Surrogate-model predictions

Calculations on S substituting for Si paired with a Li atom at an interstitial site in 4H-SiC with ML-estimated HSE06 yield a binding energy associated with S_Si(0) + Li_i(+1) + e⁻ → S_Si–Li_i(0) of 1.23 eV.

Calculations on a nearest-neighbor pair of a Sn_Al substitution and N replacing an O atom in α-Al2O3 with estimated HSE06 yield a binding energy (positive if they attract) (N_O(+3) + Sn_Al(+1) → N_O–Sn_Al(+4)) of -1.12 eV.

Calculations on a nearest-neighbor pair of a V_Hf vacancy and substitutional lithium on the hafnium sublattice in baddeleyite-type HfO2 with ML-predicted HSE06 yield a binding energy for Li_Hf(-3) + v_Hf(-2) → Li_Hf–v_Hf(-5) of 0.04 eV.

Calculations on Re replacing a Ga atom beside a Mo_Ga substitution in monoclinic Ga2O3 with ML-estimated HSE06 yield a binding energy with pair and constituents neutral of 0.25 eV.

With ML-predicted HSE06, we obtain for Ag substituting for Ga paired with P occupying one N site at nearest-neighbour distance in wurtzite GaN a binding energy (positive if they attract) (Fermi level at the conduction band's bottom) of 0.15 eV.

Calculations on the vanadium interstitial next to the K interstitial in Si with ML-HSE06 hybrid DFT yield a binding energy for neutral defects (energy released on pairing) of 0.5 eV.

With ML-estimated HSE06, we obtain for C on O's site next to a vacancy of Zr in monoclinic ZrO2 (space group P21/c) a stabilization energy of the pair in C_O(+6) + v_Zr(-4) → C_O–v_Zr(+2) of 6.16 eV.